Surrogate-model predictions

Crystal; Symmetry; System; Theory; Result
rutile TiO2; P42/mnm, no. 136; pair made of the K interstitial and Ti-site Mg; ML-HSE06 hybrid DFT; pair binding energy (positive = bound) for Mg_Ti⁰ + K_i¹⁺ -> (Mg_Ti-K_i)¹⁺ 0.31 eV
2H-AlN; -; pair made of Al-site Sc and Al-site Nb; ML-predicted HSE06 hybrid DFT; pair binding energy (positive = bound) for Nb_Al¹⁺ + Sc_Al⁰ -> (Nb_Al-Sc_Al)¹⁺ 0.21 eV
zincite (ZnO); -; pair made of the Ni interstitial and Zn-site Al; ML-HSE06 hybrid DFT; pair binding energy (positive = bound) for Al_Zn¹⁺ + Ni_i¹⁺ -> (Al_Zn-Ni_i)²⁺ -0.67 eV
cubic ZnSe; -; pair made of a Se vacancy and Se-site Ga; ML-HSE06 hybrid DFT; pair binding energy (positive = bound) for Ga_Se⁰ + V_Se²⁺ -> (Ga_Se-V_Se)²⁺ 0.43 eV
4H-SiC; -; pair made of the Na interstitial and Si-site Ge; surrogate HSE06 hybrid DFT; pair binding energy (positive = bound) for Ge_Si⁰ + Na_i¹⁺ -> (Ge_Si-Na_i)¹⁺ 0.09 eV
periclase (MgO); -; pair made of O-site Te and O-site C; ML-predicted HSE06 hybrid DFT; pair binding energy (positive = bound) for C_O⁴⁺ + Te_O²⁺ -> (C_O-Te_O)⁶⁺ 0.66 eV
theta-Al2O3; -; pair made of Al-site Si and Al-site Ba; ML-HSE06 hybrid DFT; pair binding energy (positive = bound) for Ba_Al¹⁺ + Si_Al¹⁺ -> (Ba_Al-Si_Al)²⁺ 0.02 eV
α-quartz GeO2; P3121; Lu on Ge's site next to Ni on Ge's site; estimated HSE06 hybrid DFT; pair binding energy (positive = bound) for Fermi level at the host's own trapped hole's level 0.81 eV
tetragonal HfSiO4; I41/amd, no. 141; pair made of Si-site W and Hf-site Ti; surrogate HSE06 hybrid DFT; pair binding energy (positive = bound) for Ti_Hf²⁻ + W_Si¹⁻ -> (Ti_Hf-W_Si)³⁻ 0.17 eV
alpha-quartz SiO2; P3221, no. 154; pair made of the Fe interstitial and O-site F; ML-HSE06 hybrid DFT; pair binding energy (positive = bound) for F_O¹⁺ + Fe_i⁰ -> (F_O-Fe_i)¹⁺ 1.12 eV
baddeleyite (ZrO2); -; pair made of the N interstitial and O-site C; ML-HSE06 hybrid DFT; pair binding energy (positive = bound) for C_O²⁻ + N_i²⁻ -> (C_O-N_i)⁴⁻ -0.76 eV
beta-Ga2O3; -; pair made of O-site Te and Ga-site In; surrogate HSE06 hybrid DFT; pair binding energy (positive = bound) for neutral defects -0.04 eV